Surrogate-model predictions

4H-SiC, migration of the Bi_Si–v_Si pair, net charge 0 by ML-predicted r²SCAN → migration barrier 5.19 eV
ZrO2 (P42/nmc), Co migration by the interstitial mechanism, tetragonal, charge +3 by ML-r²SCAN → migration barrier 2.42 eV
rutile GeO₂, migration of the Mn_Ge–v_Ge pair, singly negative by surrogate r²SCAN → migration barrier 3.02 eV